Calculated results with some random noise added

## gallium nitride (GaN), fluorine interstitial defect paired with a magnesium dopant on a gallium site
approximate HSE06 hybrid DFT results
remark: Mg_Ga–F_i can rearrange into a lower defect
transition level above valence band (0/-1): 1.55 eV

## rutile GeO₂ (P4₂/mnm, #136), Auᵢ migration, 3+ charge state
approximate r2SCAN meta-GGA results
migration barrier (along [0 0 1]): 0.47 eV

## ordered ferroelectric Hf₀.₅Zr₀.₅O₂ (Pc, #7), Auᵢ migration, 1- charge state
approximate r2SCAN meta-GGA results
remark: In r2SCAN a form with the displaced host atom further from the guest, or the host further rearranged, lies up to 0.1 eV below the lowest compact form
migration barrier (along [1 0 0]): 1.61 eV

## cubic Sc₂O₃, zirconium dopant on a scandium site paired with a zirconium dopant on a scandium site
approximate HSE06 hybrid DFT results
binding energy (positive if they attract) (Zr_Sc(+1) + Zr_Sc(+1) → Zr_Sc–Zr_Sc(+2)): -0.48 eV